Estimates, from a fitted model

For each compound: ML-estimated volume per atom [Å³ per atom]; ML-estimated enthalpy of formation ΔH_f [eV/atom]; ML-estimated bulk modulus [GPa]; ML-estimated characteristic Debye temperature [K]
TiNb₃Cl₆ | 21.7 -1.4 37.0 240
Mn₅Pt | 13.85 -0.22 115 360
RbYCdSe₃ | 29.6 -1.5 28.0 180
InMoO₈Re | 16.45 -1.8 33.0 250
Pr₃Ti₀.₉₂Er₀.₀₈Sb₅ | 26.6 -1.1 69 230
Ba₁.₉Ca₀.₁Sn₅Au₃ | 26.5 -0.56 59 190
RbNa₃PbO₄ | 17.11 -1.5 42.5 270
La₁.₇₅Er₀.₂₅C₂.₉₄₉ | 16.82 -0.36 96 360
AgSe | 22.7 -0.10 40.8 150
SrZnSbF | 22.0 -1.9 52 230
K2Rb12HfBi2Se15 | 36.6 -1.2 16.3 140
AlH5ClOF4 | 11.06 -2.0 19.4 340
EuCoO3 | 10.76 -2.4 177 440
NbCuS3 | 19.84 -0.9 43.3 270
BaNaP₃H₃N₃S₆ | 18.68 -0.78 22.3 270
GaW₆I₁₆ | 35.8 -0.30 16.4 110
LaN₀.₉₃₀₆O₀.₀₀₉₄ | 18.32 -1.6 122 360
La2Pt2O5 | 14.14 -2.4 161 330
AuBSm | 17.47 -0.61 122 270
KY(MoO₄)₂ | 14.64 -2.5 61 320
Ho₂ZnO₄ | 13.98 -3.3 137 390
SbH6C4IN2F6 | 13.49 -0.78 10.0 180
Na7H12W4C16F16O6 | 12.26 -1.3 19.7 250
Hf₂CoC | 14.75 -0.67 176 350
EuGe₂Ir₂ | 18.23 -0.76 109 230
GeH₅CI₃Ta₂ | 19.56 -0.32 17.6 150
FeAgPS₂ | 18.00 -0.39 61 280
Iba2 TbCoB5O10 | 9.23 -2.8 164 700
Cs₂H₄Pd | 24.0 -0.34 11.3 140
NbY₂O₂F₄ | 13.49 -3.7 106 390
PrH2N5O15 | 12.22 -0.79 22.5 260
Sr2TbNbO6 | 14.19 -3.4 139 440